Formula; Symmetry; Case; Functional; Result
Pd₁₃O₂; P1̄; (11̄1) face; an ML model of the study of adsorption in HSE06+D4 (starting from r2SCAN's structures); HSE06+D4 adsorption energy of sulfur -1.98 eV
YCu₃Fe; Pnma; (001) face; an ML model of the study of adsorption in HSE06 (starting from r2SCAN's structures); H adsorption energy (HSE06) -0.73 eV
HfIn₂Ga; I4/mmm; (110) face; ML-r2SCAN; H adsorption energy (r2SCAN) -0.30 eV
Fe4ZnGa; C2/m; (001) surface; an ML model of the study of adsorption in HSE06 (starting from r2SCAN's structures); energy of adsorption of CO from the Heyd–Scuseria–Ernzerhof (HSE06) functional -1.28 eV
Hf₃MoBa₇; Pnma; (100) face; ML-RPBE; energy of hydrogen adsorption with the revised Perdew–Burke–Ernzerhof (RPBE) functional -0.58 eV
SrZr2Sn; Cmcm; (001) surface; ML-RPBE; CO adsorption energy using the revised PBE functional of Hammer, Hansen and Nørskov -2.27 eV
ScSn₂; Cmmm; (100) face; an ML model of the study of adsorption in HSE06+D4 (starting from r2SCAN's structures); HSE06+D4 adsorption energy of hydrogen -0.18 eV
VSi₂; P6₄22; (112̄1) face; an ML model of the study of adsorption in HSE06 (starting from r2SCAN's structures); F adsorption energy (HSE06) -1.44 eV
Ag₅Br; P3̄m1; (0001) face; an ML model of the study of adsorption in HSE06+D4 (starting from r2SCAN's structures); CO adsorption energy (HSE06+D4) -0.21 eV
Pd₉Ga₂Sn; P4/mmm; (103) face; ML-RPBE; energy of hydrogen adsorption with the revised Perdew–Burke–Ernzerhof (RPBE) functional -0.36 eV
HfZrO4; I-4m2; (100) surface; ML-RPBE; energy of hydrogen adsorption with the revised Perdew–Burke–Ernzerhof (RPBE) functional 1.52 eV
BP₂; I4/mmm; (001) face; ML-RPBE; energy of nitrogen adsorption with the revised Perdew–Burke–Ernzerhof (RPBE) functional 0.24 eV